melt-quenched amorphous Fe49Sb37Co6P8; ML-DFT (r2SCAN) (remark: a learned potential made the glass); mean coordination number 9.2
a-Zr31Al49Ta20; ML-DFT (r2SCAN) (remark: a learned potential made the glass); mean coordination number 12.1
amorphous Fe39W35Ta26; ML-DFT (r2SCAN) (remark: a learned potential made the glass); mean coordination number 12.7
amorphous Cu55Ir13Ti29P3; ML-DFT (r2SCAN) (remark: a learned potential made the glass); mean coordination number 12.2
melt-quenched amorphous Si40As27Ag4Se29; ML-r2SCAN+rVV10 (remark: a learned potential made the glass); mean coordination number 3.3
amorphous Ga24Ge15Se61; ML-r2SCAN+rVV10 (remark: a learned potential made the glass); mean coordination number 3.0
melt-quenched amorphous Sb30P10Te25Se35; ML-r2SCAN+rVV10 (remark: a learned potential made the glass); mean coordination number 2.5
melt-quenched amorphous Ca63N19Si18 (3.079 g/cm3); ML-r2SCAN+rVV10 (remark: a learned potential made the glass; the potential biases the coordination); mean coordination number 6.4
amorphous Fe31B38Co13Ni18; ML-DFT (r2SCAN) (remark: a learned potential made the glass); mean coordination number 11.6
melt-quenched amorphous Co49B37P14; ML-DFT (r2SCAN) (remark: a learned potential made the glass); mean coordination number 10.3
amorphous As43In18Se39; ML-r2SCAN+rVV10 (remark: a learned potential made the glass); mean coordination number 3.2
melt-quenched amorphous In16Te84; ML-r2SCAN+rVV10 (remark: a learned potential made the glass); mean coordination number 2.8
amorphous Pb29As51Te20; ML-r2SCAN+rVV10 (remark: a learned potential made the glass); mean coordination number 3.7
a-Fe58B37Ga5; ML-DFT (r2SCAN) (remark: a learned potential made the glass); mean coordination number 11.6
melt-quenched amorphous Ge43Cu26Se31; ML-r2SCAN+rVV10 (remark: a learned potential made the glass); mean coordination number 4.5
melt-quenched amorphous Sb22Ag5Ge4Se69; ML-r2SCAN+rVV10 (remark: a learned potential made the glass); mean coordination number 2.6